formula  symmetry  case  theory  remark  result
BaLa7Te8Au7S7  P-1  P on S's site  ML-r2SCAN+rVV10 with HSE06 band edges  further charges may be stable  transition level ε(+/0) measured from the VBM 0.0 eV
Mg$_{3}$Zn$_{2}$Cr$_{6}$CdO$_{24}$  C222$_{1}$, No. 20  -  ML-r2SCAN  -  valence-band hole effective mass 7 m_e
K$_{2}$SrSnCl$_{6}$  R3, No. 146  -  ML-r2SCAN+rVV10  -  conduction-band effective mass 1.5 m_e
LiSr$_{3}$Ni$_{2}$O$_{3}$  Cccm, No. 66  -  ML-r2SCAN  -  formation energy -1.8 eV/atom
amorphous S$_{16}$Se$_{20}$Sr$_{22}$Te$_{42}$  -  -  ML-r2SCAN with HSE06's shift  a learned potential made the glass; this method failed a lab check  estimated Tauc bandgap E$_{g}$ 1.1 eV
SnS monolayer/Ru(0001) interface  -  -  ML-r2SCAN+rVV10  -  unrelaxed interfacial cleavage energy 2.3 J/m2
Sr$_{3}$In$_{2}$Ga$_{2}$  C2/m, No. 12  -  ML-r2SCAN  -  formation energy -0.5 eV/atom
Be$_{0.9}$Ga$_{0.1}$O$_{1.05}$/GaN insulator-semiconductor interface  -  -  ML-r2SCAN with hybrid band edges  a learned potential made the glass; this method failed a lab check  conduction band discontinuity ΔE$_{c}$ (positive if higher in Be$_{0.9}$Ga$_{0.1}$O$_{1.05}$) 2.6 eV
Gd$_{3}$Si$_{5}$/GaN(0001) contact  -  -  ML-r2SCAN  -  interface energy 0.5 J/m2
SrSeS$_{3}$  Pnma, No. 62  -  ML-r2SCAN  -  optical dielectric constant 6.0
WSSe monolayer (S side down)/Os(0001) interface  -  -  ML-r2SCAN+rVV10  -  unrelaxed interfacial cleavage energy 1.4 J/m2
LuTa$_{3}$O$_{9}$  Cmc2$_{1}$, No. 36  -  ML-r2SCAN  -  ε$_{∞}$ (r2SCAN) 4.8
CsRbLi$_{12}$VBiO$_{12}$  C2/m, No. 12  -  ML-r2SCAN  -  valence-band hole effective mass 5 m_e
Hf$_{23}$Ti$_{8}$MoO$_{64}$  Cm, No. 8  Hf vacancy (Vac$_{Hf}$) diffusion, ion charge: 2, path: the easiest  ML-r2SCAN on a learned potential's paths  -  migration barrier 3.3 eV
V$_{3}$Pd/AlAs(001) contact  -  -  ML-r2SCAN  -  interface energy 0.8 J/m2
AgMnCrS$_{4}$  Cmm2, No. 35  -  ML-r2SCAN+rVV10  -  bulk modulus B 75 GPa
amorphous As$_{9}$S$_{81}$Se$_{10}$  -  -  ML-r2SCAN with HSE06's shift  a learned potential made the glass; this method failed a lab check  estimated Tauc bandgap E$_{g}$ 2.2 eV
H in Cu at 700 K  -  -  ML-r2SCAN  -  grain-boundary segregation free energy ΔG$_{seg}$ -0.2 eV
Al$_{71}$Zr$_{29}$ glass (density 2.442 g/cm³)  -  -  ML-r2SCAN+rVV10  a learned potential made the glass  Young's modulus E 124 GPa
gold in copper at 900 K  -  -  ML-r2SCAN  -  grain-boundary segregation free energy ΔG$_{seg}$ -0.3 eV
Y2Er4Fe3C12  C2/m  -  ML-r2SCAN  -  free-carrier plasma frequency 1.2 eV
pyrochlore La$_{2}$Zr$_{2}$O$_{7}$(110)/tetragonal Ga$_{2}$AsP(100) [zincblende (110)] interface  -  -  ML-r2SCAN+rVV10  this method failed a lab check  work of separation (WoS) 0.8 J/m2
Pt  Fm-3m  dilute In solute  ML-r2SCAN  -  solution enthalpy referenced to the pure solute element -1.7 eV
La$_{3}$GaO$_{6}$ (010) surface  Cmc2$_{1}$, No. 36  from the bulk band edges  ML-HSE06  -  IP 6.6 eV
monoclinic AlNbO$_{4}$(110) deposited on tetragonal CuInSe$_{2}$(110)  -  -  ML-r2SCAN+rVV10 with HSE06 band edges  -  valence band discontinuity ΔE$_{v}$ (positive if higher in AlNbO$_{4}$) -3.1 eV
AgBiS$_{2}$  R-3m, No. 166  Bi$_{Ag}$, in the growth that favours it most  ML-r2SCAN with HSE06 band edges  further charges may be stable  formation energy ΔE$_{f}$ with the Fermi level at the center of the bandgap 0.3 eV
amorphous Si$_{0.8}$Na$_{0.2}$O$_{1.7}$  -  -  ML-r2SCAN+rVV10  a learned potential made the glass  dens. 2.3 g/cc
TiPdGe  F-43m  interstitial Se  an ML model of the study of a defect (r2SCAN, against HSE06's band edges)  further charges may be stable  defect formation energy for a midgap Fermi level, minimized over the allowed atomic chemical potentials 3.7 eV
MgInAsPt$_{2}$  P6$_{3}$/mmc, No. 194  -  ML-r2SCAN  -  formation energy -0.6 eV/atom
monolayer MoSSe (S side down) on Fe(110)  -  -  ML-r2SCAN+rVV10  -  unrelaxed interfacial cleavage energy 1.6 J/m2
amorphous Ag$_{42}$S$_{37}$Se$_{21}$  -  -  ML-r2SCAN+rVV10  a learned potential made the glass  dens. 5.8 g/cc
TaC$_{2}$O$_{6}$  Imma, No. 74  Ta vacancy (Vac$_{Ta}$) diffusion, ion charge: 3, path: the easiest  ML-HSE06 on a learned potential's paths  -  migration barrier 2.5 eV